Task: estimate the ML-r2SCAN result for Sr3Mn2Si2O6 (#5).
Answer: effective hole mass for density of states calculations 3.86 mₑ

Task: estimate the ML-r2SCAN result for YAl3Fe6Ge6 (#12).
Answer: relative change in magnetic moment per unit volumetric strain, (dM/M)/(dV/V) 1.44

Task: estimate the ML-r2SCAN+U result for Ca4Mn3O10 (#64) (at a temperature of 300 K).
Answer: median phonon scattering time for heat-carrying modes 2.35 ps

Q: What does ML-r2SCAN give for Y2SCo16 (#8)?
A: The charge-current spin polarization Pj is 72 %.